Surrogate-model predictions

When a rhombohedral Ni3C(01-12)/rock-salt NaH(100) junction is calculated with ML-predicted r²SCAN+rVV10 (remark: this method failed a lab check: work of separation), the ideal work of separation is 1.94 J/m^2.
We ran ML-predicted r²SCAN+rVV10 on Fm-3m YB12(110) on I41/a CaMoO4(001) (remark: this method failed a lab check: work of separation) and found that its ideal work of separation is 1.96 J/m^2.
We ran ML-predicted r²SCAN+rVV10 on a marcasite-type CuSe2(001)/trigonal BaMg2As2(0001) junction (remark: this method failed a lab check: work of separation) and found that its ideal work of separation is 0.9 J/m^2.
When an orthorhombic CoGe2(110)/fcc Au(110) junction is calculated with ML-predicted r²SCAN+rVV10, the ideal work of separation is 2.63 J/m^2.